Crystal; Symmetry; Case; Functional; Remark; Result
Hf3TeO8(210) slab; P-1; -; ML-r2SCAN; -; specific surface energy 0.9 J/m^2
a-Si0.7Er0.3O1.13N0.48 on GaN; -; -; ML-r2SCAN with hybrid band edges; "a learned potential made the glass; this method failed a lab check; 4f levels left out"; electron barrier from GaN into Si0.7Er0.3O1.13N0.48 2.7 eV
Sr2GdWO6; C2/m; -; ML-r2SCAN; -; E_f -3.1 eV/atom
As9PO25; I-4; -; ML-r2SCAN+U; -; high-frequency dielectric constant ε∞ 3.5
KTcO4; I41/a; interstitial H, in the growth that favours it most; ML-r2SCAN with HSE06 band edges; further charges may be stable; midgap formation energy 0.4 eV
single-layer SnS/Re(0001); -; -; ML-r2SCAN+rVV10 with HSE06 band edges; this method failed a lab check; ΦBn 0.9 eV
C14H18N6; P-1; -; ML-HSE06; -; predicted band-gap energy 4.2 eV
CuZnSe2(11-21) slab; P-31m; -; ML-r2SCAN+rVV10; -; specific surface energy 0.4 J/m^2
Mg2AlTiO5; P-3; neutral V(O), O-rich; ML-r2SCAN; -; E_form 6.5 eV
amorphous C75W25 at 1.914 g/cm³; -; -; ML-r2SCAN+rVV10; a learned potential made the glass; formation energy E_f 0.5 eV/atom
Rb3Na16Cd3Ge3Te2As10; C2/c; -; ML-r2SCAN+rVV10; without LO-TO splitting; maximum zone-center phonon frequency (no LO-TO splitting) 283 cm^-1
GaAsP (P fraction 0.5625)–AlAsP (P fraction 0.3125) heterointerface, (001) orientation, at the in-plane lattice constant of GaAs; -; -; ML-HSE06 with spin–orbit coupling; this method failed a lab check; electron barrier from GaAs0.4375P0.5625 into AlAs0.6875P0.3125 -0.3 eV